Estimates from a network trained on simulations for known or invented materials (not first-principles results):

BaBeFO<sub>4</sub>P [Cc] by ML-r2SCAN+rVV10 => hole mass 8 m_e
Cr<sub>2</sub>GeP<sub>4</sub>Te [Fm-3m] by ML-r2SCAN => resistivity at 300 K 45 μΩ cm
amorphous Ta32Se30Te38 by ML-r2SCAN+rVV10 (remark: a learned potential made the glass) => density 7.5 g/cm³
SrBiO2I [Cmcm], interstitial Cl, in the growth that favours it most by ML-r2SCAN with HSE06 band edges (remark: further charges may be stable) => formation energy with Fermi level in mid gap 2.5 eV
Co-Ru compound CoRu<sub>3</sub> [Fm-3m], (1 1 1) face by ML-r2SCAN => surface energy 2.4 J/m²
Ba<sub>2</sub>FeScO<sub>6</sub> (barium iron scandium oxide) [Fm-3m], T = 300 K by ML-r2SCAN+U => isotopically pure lattice thermal conductivity 9 W/(m K)
1L-PbI<sub>2</sub> supported on Mo(100) by ML-r2SCAN+rVV10 => unrelaxed work of separation 2.6 J/m²
Al<sub>5</sub>B<sub>8</sub>Co<sub>2</sub>Ge<sub>2</sub> [Immm] by ML-r2SCAN => formation energy -0.1 eV per atom
Co-Rh-Pt compound CoRh<sub>12</sub>Pt<sub>3</sub> [P4/mmm], (2 1 1) face by ML-r2SCAN => work function 5.0 eV
a-GeSbTe (atomic ratio Ge:Sb:Te = 28:13:59) by ML-r2SCAN+D3 (remark: a learned potential made the glass) => predicted gap without tail states 0.9 eV
a-GeSbPTe (atomic ratio Ge:Sb:P:Te = 24:20:25:31) by ML-r2SCAN with HSE06's shift (remark: a learned potential made the glass; this method failed a lab check) => predicted Tauc gap 0.3 eV
I4/mmm SrO2(001) on Pmc21 AlInN2(010) [wurtzite (10-10)] by ML-r2SCAN+rVV10 with HSE06 band edges => valence offset (film less substrate) -0.9 eV